Estimated by a model fitted to DFT

ML-estimated r2SCAN run on orthorhombic Si₂N₂O [#36], Gaᵢ diffusion, q=+3 finished: migration barrier = 0.77 eV
ML-predicted HSE06 run on diamond cubic Si [#227], defect pair of antimony at a substitutional site and potassium at an interstitial site finished: pairing energy (isolated defects minus complex) for p-type limit, EF = Ev = -0.35 eV
ML-estimated HSE06 run on 3C-SiC, defect pair of indium incorporated on the carbon sublattice and a silicon-site vacancy finished: pairing energy (isolated defects minus complex) for In_C⁺ + V_Si⁰ ⇌ (In_C-V_Si)⁺ = 4.97 eV
ML-predicted HSE06 run on wurtzite AlN, defect pair of zirconium incorporated on the aluminum sublattice and sodium at an interstitial site finished: pairing energy (isolated defects minus complex) for n-type limit, EF = Ec = 1.34 eV
ML-HSE06 run on wurtzite ZnO [#186], defect pair of copper incorporated on the zinc sublattice and chlorine at an interstitial site finished: pairing energy (isolated defects minus complex) for Cu_Zn⁰ + Clᵢ⁺ ⇌ (Cu_Zn-Clᵢ)⁺ = 0.41 eV
estimated HSE06 run on 2H-MoS₂, defect pair of chlorine incorporated on the sulfur sublattice and scandium incorporated on the molybdenum sublattice finished: pairing energy (isolated defects minus complex) for Cl_S⁺ + Sc_Mo²⁻ ⇌ (Cl_S-Sc_Mo)⁻ = 1.45 eV
surrogate HSE06 run on hexagonal La₂O₃, defect pair of cadmium incorporated on the lanthanum sublattice and nitrogen at an interstitial site finished: pairing energy (isolated defects minus complex) for neutral defects = 2.48 eV
ML-estimated HSE06 run on m-ZrO₂, defect pair of gallium incorporated on the zirconium sublattice and indium incorporated on the zirconium sublattice finished: pairing energy (isolated defects minus complex) for Ga_Zr⁰ + In_Zr⁰ ⇌ (Ga_Zr-In_Zr)⁰ = 1.36 eV